Properties predicted by machine learning for real and hypothetical materials (not simulated directly).

ML-r2SCAN meta-GGA run on Mn7Al3GaFe7 in Cmmm finished: interband contribution to ε2 at 0.75 eV = 47.5
ML-r2SCAN meta-GGA run on RhZnAl3 in P21/c finished: negative ratio of transverse to axial strain = 0.256
ML-r2SCAN meta-GGA run on LaAl5O9 in P21/c, at 300 K finished: wavenumber below which vibrational modes carry 50% of the heat current = 70.3 cm^-1
ML-r2SCAN meta-GGA run on Tm2O2S (thulium oxysulfide) in P-3m1 finished: optical birefringence = 0.006
ML-r2SCAN+rVV10 with HSE06 band edges run on Pnma IrGe(011) on P41212 TeO2(101), fit 2 (remark: this method failed a lab check) finished: p-type Schottky barrier = 2.49 eV
ML-r2SCAN + SOC run on Na6O(AsO4)Br in F-43m finished: spin-splitting energy ΔE (CB) = 0.0 meV
ML-r2SCAN meta-GGA run on Hf2Cr3Si in P63/mmc finished: reflectivity at 550 nm = 57.7 %
ML-r2SCAN meta-GGA run on Ca3YTaTl2O8 in Pc finished: binding energy of the hole polaron = 198 meV
ML-r2SCAN meta-GGA run on Sc5Ta4Ni2Rh4 in Pmma finished: cohesive energy with SOC = 5.93 eV atom⁻¹
ML-r2SCAN+U run on CuMnIrO6 in P-1 finished: κL,min = 1.38 W/(m K)
ML-r2SCAN+U run on BiZn4Ti2TaO12 in P1 finished: net magnetization = 0.000 μ_B/atom
ML-r2SCAN meta-GGA run on Rh4Sn3Sb in Pm finished: T_vis of a 10 nm film = 26.7 %